Estimated by a model fitted to DFT

Crystal  System  Theory  Remark  E_C − ε(+4/+3) [eV]
alpha-Al2O3  N on O's site next to Te on O's site  ML-HSE06  shallow levels aren't counted  7.75